Surrogate-model predictions

When Pd on Si's site next to interstitial Mn in diamond cubic Si (Fd-3m) is calculated with ML-estimated HSE06 (remark: shallow levels aren't counted), the E(0/1-) - E_VBM is 0.99 eV.
We ran ML-HSE06 on the complex formed by a vanadium interstitial and the O vacancy in HfO₂ (Pca2₁, No. 29) and found that its pair binding energy (positive if bound) for V_O⁰ + vanadiumᵢ⁰ → (V_O–vanadiumᵢ)⁰ is 1.17 eV.
We ran ML-estimated HSE06 on Ge on Al's site next to interstitial C in alpha-Al2O3 (R-3c) (remark: shallow levels aren't counted) and found that its E_CBM - E(1+/0) is 3.66 eV.
We ran ML-HSE06 on the complex formed by a vanadium interstitial and P at the N position in GaN and found that its pair binding energy (positive if bound) for P_N⁰ + vanadiumᵢ³⁺ → (P_N–vanadiumᵢ)³⁺ is 0.43 eV.